GdAl<sub>2</sub> in I4<sub>1</sub>/amd, no. 141
functional: ML-DFT-r2SCAN
remark: probably metallic, and in good metals electrons carry most of the heat
minimum lattice contribution to the thermal conductivity: 0.82 W/(m·K)

LiAl(SO3)2·10H2O in P1
functional: ML-r²SCAN+rVV10
predicted hydrostatic deformation potential of the lowest direct gap (dE/d ln V): -3.9 eV